Na7Li11TiNi7Se18 [P-1]; ML-r2SCAN meta-GGA; shear modulus 19.2 GPa
ZrCo₅Ga₇ [Imm2, #44]; ML-r2SCAN meta-GGA; predicted band gap 0.00 eV